Surrogate-model predictions

wurtzite ZnO, nearest-neighbour pair of one Be atom in an interstitial position and interstitial Zn by surrogate HSE06 => binding energy (positive if they attract) (Be_i(+2) + Zn_i(+2) + 2 e⁻ → Be_i–Zn_i(+2)) -0.55 eV